compound, symmetry, system, theory, remark, result
orthorhombic Ag4Ca3Ge3, Cmc2_1, -, ML-r2SCAN, -, D(E_F) 0.362 per eV per atom
orthorhombic LaBSe3, Pna2_1, -, ML-r2SCAN, -, largest longitudinal open-circuit electric field per unit uniaxial stress 41 mV m/N
orthorhombic CuCo2LaC, Cmcm, -, ML-r2SCAN, -, bulk modulus −V(∂P/∂V) 125 GPa
Ba2GaSiP, R32, -, ML-r2SCAN with spin–orbit coupling, -, VB spin-splitting coefficient α 0.1717 eV Å
Na2SrSiS4, R3c, -, ML-r2SCAN, -, gap to the next-higher conduction band 0.36 eV
tetragonal CuMnZnB2, I-4m2, -, ML-r2SCAN, -, elastic stiffness C44 113.1 GPa
Bi(01-12) (R-3m)/BaZrN2(001) (P4/nmm) interface, -, -, ML-r2SCAN+rVV10, -, shortest interatomic distance across the interface 2.67 Å
tetragonal Fe2Mn14Sc, I-4m2, -, ML-r2SCAN, -, ε_2 at 3 eV excluding the intraband (Drude) term 16.6
triclinic RhIn2Ta5S4O11, P1, -, ML-r2SCAN shifted to the HSE06 gap, -, threshold energy for direct absorption of 10 per micrometer 2.48 eV
barite-type CsClO4, -, -, ML-r2SCAN shifted to the HSE06 gap, -, optical anisotropy Δn in the long-wavelength limit 0.0050
monoclinic FeSb2PAu, Cm, -, ML-r2SCAN, -, Pugh's ductility index (B/G) 2.05
Cr3ZnGa3, C2/m, -, ML-r2SCAN, -, energy of cohesion 2.96 eV atom⁻¹
orthorhombic Zn3RhY2, Fmmm, -, ML-r2SCAN, -, hyperbolic bandwidth 0.000 eV
LiSrC3O3N3, P-3m1, -, ML-HSE06, -, estimated minimum direct band gap 6.01 eV
Y3Ta7Pb2O24, R-3c, at 300 K, ML-r2SCAN, -, Λ_median of heat-carrying phonons 3.43 nm
tetragonal Pd5LaCaSb2, P4/mmm, -, ML-r2SCAN, -, E_coh (SOC) 4.28 eV atom⁻¹
Na2TlInTe4, I-4, -, ML-r2SCAN+rVV10 shifted to the HSE06 gap, -, threshold energy for direct absorption of 1 per micrometer 1.65 eV
beta-BiKS2, -, at 300 K, ML-r2SCAN+rVV10, -, κ_lat (c axis) 1.27 W m-1 K-1
WB2/ZnO(000-1), -, -, ML-r2SCAN with HSE06 band edges, this method failed a lab check, φ_Bp 2.66 eV
tetragonal LaBa2SiN, P4/mmm, -, ML-r2SCAN, -, elastic stiffness C44 30.1 GPa
Ba3RaIn3GaFe4O16, Imma, -, ML-r2SCAN+U, -, m_h* along c 2.67 mₑ
triclinic NiLu2BaO5, P-1, at 300 K, ML-r2SCAN, -, upper cut-off frequency enclosing 90% of the integrated spectral thermal conductivity κ(ω) 194 cm^-1
Sn(100)/rutile-type GeO2(101) interface, -, -, ML-r2SCAN+rVV10, this method failed a lab check, W_adh (upper limit 2 × metal surface energy) 0.92 J/m^2
tetragonal Ga2MgTe4, I-4, -, ML-r2SCAN+rVV10, -, vibrational free energy F_vib at T = 600 K -201 meV atom⁻¹